Compound & Symmetry & Theory & Remark & Highest phonon wavenumber at q = 0 (without LO–TO splitting) [cm⁻¹] \\
\hline
tetragonal Cu$_{3}$SiTe$_{4}$ & I$\bar{4}$2m & ML-r2SCAN meta-GGA & without LO-TO splitting & 324 \\
triclinic Cs$_{2}$Rb$_{2}$ReBi$_{4}$I$_{20}$ & P$\bar{1}$ & ML-r2SCAN+rVV10 & without LO-TO splitting & 169 \\
hexagonal NaMnCrTe$_{3}$ (sodium manganese chromium telluride) & P$\bar{6}$c2 & ML-r2SCAN meta-GGA & without LO-TO splitting & 224 \\
orthorhombic BiCu$_{2}$InSe$_{4}$ (bismuth copper indium selenide) & P2$_{1}$2$_{1}$2 & ML-r2SCAN+rVV10 & without LO-TO splitting & 221 \\
rhombohedral TiGeF$_{6}$ & R$\bar{3}$ & ML-r2SCAN meta-GGA & without LO-TO splitting & 604 \\
orthorhombic KUO$_{3}$ (potassium uranium oxide) & Pnma & ML-r2SCAN meta-GGA & without LO-TO splitting & 714 \\
Rb2Bi2(SeO3)3F2 & Cm & ML-r2SCAN meta-GGA & without LO-TO splitting & 813 \\
monoclinic BaAg$_{2}$SiSeTe$_{3}$ & Cm & ML-r2SCAN meta-GGA & without LO-TO splitting & 393 \\
orthorhombic Ge$_{2}$H$_{12}$O$_{4}$F$_{13}$ & Pmmm & ML-r2SCAN+rVV10 & without LO-TO splitting & 3775 \\
trigonal K$_{3}$Sb$_{4}$IrS$_{9}$ & P321 & ML-r2SCAN+rVV10 & without LO-TO splitting & 362 \\
monoclinic Sr$_{4}$Li$_{6}$Mg$_{3}$Sn$_{5}$Se$_{18}$ & P2$_{1}$ & ML-r2SCAN+rVV10 & without LO-TO splitting & 369 \\
malayaite (CaSnSiO$_{5}$) & - & ML-r2SCANh & without LO-TO splitting & 984 \\